Estimates from a network trained on simulations for possibly hypothetical materials (not simulated directly)

ML-r2SCAN+rVV10 run on bcc lithium(100)/cubic cesium fluoride (100) (remark: this method failed a lab check) finished: work of separation = 0.37 J m-2
ML-r2SCAN+rVV10 run on cubic silicon(111)/C-type praseodymium(III) oxide (100) (remark: this method failed a lab check) finished: work of separation = 1.77 J m-2
ML-r2SCAN+rVV10 run on hexagonal Zr₅Si₃(101̄0)/cubic calcium selenide (100) (remark: this method failed a lab check) finished: work of separation = 1.28 J m-2
ML-r2SCAN+rVV10 run on F-43m ZnTe(110) on C2/m Ga4GeO8(001) (remark: this method failed a lab check) finished: work of separation = 0.64 J m-2
ML-r2SCAN+rVV10 run on cubic BaNbO₃(100)/cubic cesium bromide (110) (remark: this method failed a lab check) finished: work of separation = 0.54 J m-2
ML-r2SCAN+rVV10 run on tetragonal zirconia(100)/cubic rubidium sulfide (110) (remark: this method failed a lab check) finished: work of separation = 0.99 J m-2
ML-r2SCAN+rVV10 run on fcc silver(111)/tetragonal praseodymium oxytelluride (101) (remark: this method failed a lab check) finished: work of separation = 0.77 J m-2
ML-r2SCAN+rVV10 run on rhombohedral alumina(0001)/hexagonal boron nitride (0001), coincidence cell 2 (remark: this method failed a lab check) finished: work of separation = 0.47 J m-2
ML-r2SCAN+rVV10 run on Pca21 ZrO2(110) on Pnma GdScO3(100) (remark: this method failed a lab check) finished: work of separation = 2.44 J m-2
ML-r2SCAN+rVV10 run on L21 Co₂FeAl(110)/tetragonal zinc germanium phosphide (101) (remark: this method failed a lab check) finished: work of separation = 2.32 J m-2
ML-r2SCAN+rVV10 run on P3121 BaZnO2(01-12) on Fd-3m Ge(111) (remark: this method failed a lab check) finished: work of separation = 1.63 J m-2
ML-r2SCAN+rVV10 run on cubic lanthanum nitride (100)/rhombohedral antimony(0001) (remark: this method failed a lab check) finished: work of separation = 0.65 J m-2
ML-r2SCAN+rVV10 run on rutile iridium oxide (101)/zircon-type hafnium silicate (101) (remark: this method failed a lab check) finished: work of separation = 1.61 J m-2
ML-r2SCAN+rVV10 run on tetragonal copper dialuminide (110)/fluorite calcium fluoride (110), coincidence cell 2 (remark: this method failed a lab check) finished: work of separation = 0.73 J m-2
ML-r2SCAN+rVV10 run on cubic potassium chloride (100)/orthorhombic Y₃GaO₆(110) (remark: this method failed a lab check) finished: work of separation = 0.55 J m-2
ML-r2SCAN+rVV10 run on P6/mmm LaCu2(0001) on P21/c HfO2(111) (remark: this method failed a lab check) finished: work of separation = 1.33 J m-2
ML-r2SCAN+rVV10 run on rutile ruthenium dioxide (100)/tetragonal zirconia(001) (remark: this method failed a lab check) finished: work of separation = 2.14 J m-2
ML-r2SCAN+rVV10 run on cubic boron phosphide (110)/rhombohedral RbNdO₂(101̄4) (remark: this method failed a lab check) finished: work of separation = 0.52 J m-2
ML-r2SCAN+rVV10 run on orthorhombic Cu₃Sn(001)/cubic germanium(110), coincidence cell 2 (remark: this method failed a lab check) finished: work of separation = 1.55 J m-2
ML-r2SCAN+rVV10 run on P42/mnm MoO2(101) on C2/c Nb2O5(001) (remark: this method failed a lab check) finished: work of separation = 2.43 J m-2
ML-r2SCAN+rVV10 run on orthorhombic distrontium silicide (100)/monoclinic zinc pyrovanadate (110) (remark: this method failed a lab check) finished: work of separation = 1.56 J m-2
ML-r2SCAN+rVV10 run on orthorhombic LaRh(010)/palmierite-type barium orthovanadate (011̄2) (remark: this method failed a lab check) finished: work of separation = 0.76 J m-2
ML-r2SCAN+rVV10 run on trigonal aluminum phosphate (101̄0)/orthorhombic indium vanadate (011) (remark: this method failed a lab check) finished: work of separation = 1.08 J m-2
ML-r2SCAN+rVV10 run on hexagonal NbAu₂(101̄0)/tetragonal copper indium sulfide (110) (remark: this method failed a lab check) finished: work of separation = 2.58 J m-2
ML-r2SCAN+rVV10 run on cubic ScPd₃(111)/orthorhombic Ag₅SbS₄(110) (remark: this method failed a lab check) finished: work of separation = 1.92 J m-2
ML-r2SCAN+rVV10 run on orthorhombic silver sulfate (011)/trigonal silica(101̄0) (remark: this method failed a lab check) finished: work of separation = 1.91 J m-2
ML-r2SCAN+rVV10 run on monoclinic hafnium triselenide (101̄)/hexagonal Pt₂Ge(101̄0), coincidence cell 3 (remark: this method failed a lab check) finished: work of separation = 1.32 J m-2
ML-r2SCAN+rVV10 run on rhombohedral Sb₂Te₂Se(0001)/cubic barium sulfide (100) (remark: this method failed a lab check) finished: work of separation = 0.31 J m-2
ML-r2SCAN+rVV10 run on bcc sodium(110)/monoclinic yttrium orthosilicate (101̄) (remark: this method failed a lab check) finished: work of separation = 0.67 J m-2
ML-r2SCAN+rVV10 run on cubic zinc selenide (110)/monoclinic niobium diantimonide (001), coincidence cell 2 (remark: this method failed a lab check) finished: work of separation = 1.39 J m-2
ML-r2SCAN+rVV10 run on cubic scandium trialuminide (100)/rhombohedral MgB₉N(0001) (remark: this method failed a lab check) finished: work of separation = 2.86 J m-2
ML-r2SCAN+rVV10 run on C2/c Nb2O5(100) on Cmcm TiSi2(010) (remark: this method failed a lab check) finished: work of separation = 2.33 J m-2